Formula	Space group	Case	Functional	Remark	Result
Al-terminated lithium aluminate (101) with an osmium(0001) overlayer	-	-	ML-r2SCAN+rVV10 with HSE06 band edges	-	E$_{c}$ − E$_{F}$ at the interface 3.43 eV
Ba2GaNbO6	Fm-3m	(100) surface	ML-r²SCAN	-	ionization energy 4.40 eV
Ba$_{2}$SnO$_{3}$	P$\bar{3}$, #147	for T = 300 K	ML-r²SCAN	-	k$_{L}$ (no isotope scattering) 1.45 W/m·K
gallium germanium telluride	R$\bar{3}$m, #166	-	ML-r2SCAN+rVV10	without LO-TO splitting	maximum zone-center phonon frequency (no LO-TO splitting) 295 cm^-1
Na$_{2}$SnSrI$_{3}$Br$_{3}$	R3, #146	-	ML-r2SCAN+rVV10	-	total (electronic + ionic) dielectric constant 10.6
interface between AuSn and cadmium sulfide (10$\bar{1}$0)	-	-	ML-r²SCAN	-	interfacial energy γ 0.57 J/m^2
YZr$_{9}$O$_{20}$	P1, #1	hydrogen interstitial ($\mathrm{H_{i}}$)	ML-HSE	further charges may be stable	ε(+/0) − E$_{v}$ 2.30 eV
amorphous La0.6Mg0.4O1.3 on 4H-SiC	-	-	ML-r2SCAN with hybrid band edges	a learned potential made the glass; this method failed a lab check	E$_{c}$(La$_{0.6}$Mg$_{0.4}$O$_{1.3}$) - E$_{c}$(4H-SiC) 0.16 eV
Au2Pb on In2AsP(001)	-	-	ML-r2SCAN with HSE06 band edges	this method failed a lab check	E$_{c}$ − E$_{F}$ at the interface 0.07 eV
NbCu$_{3}$	Pmmn, #59	(010) slab	ML-RPBE	-	E$_{ads}$(N) from RPBE -1.18 eV
Zr$_{24}$O$_{7}$N$_{20}$	P$\bar{3}$1m, #162	oxygen vacancy migration, path: the easiest	ML-r2SCAN on a learned potential's paths	-	migration energy barrier 2.46 eV
Zn2Co3Ge2PdS8	I-42m	(001) surface, from the bulk band edges	ML-r²SCAN	-	ionization energy 5.61 eV
LuMgGaS$_{4}$	Imma, #74	magnesium monovacancy (VMg)	ML-r2SCAN+rVV10 with HSE06 band edges	further charges may be stable	ε(0/−) − E$_{v}$ 0.61 eV
Mg$_{2}$MnAsN$_{4}$	Cm, #8	-	ML-r²SCAN	-	modulus of rigidity 55 GPa
AgMg(110) on TaN(110) (rock salt structure)	-	-	ML-r2SCAN+rVV10	this method failed a lab check	work of separation 2.57 J/m^2
P4$_{2}$/nmc zirconia(001)/I4/mmm Cs$_{2}$HgO$_{2}$(001)	-	-	ML-r2SCAN+rVV10 with HSE06 band edges	-	E$_{v}$(ZrO$_{2}$) - E$_{v}$(Cs$_{2}$HgO$_{2}$) -4.39 eV